Q: What does ML-r²SCAN+rVV10 give for a Li(110) coating on orthorhombic perovskite-type SrHfO₃(001) (remark: this method failed a lab check)?
A: The W_sep is 1.25 J/m^2.

Task: estimate the ML-r²SCAN+rVV10 result for a Cu(111) coating on andalusite-type Al₂SiO₅(101) (remark: this method failed a lab check).
Answer: W_sep 0.71 J/m^2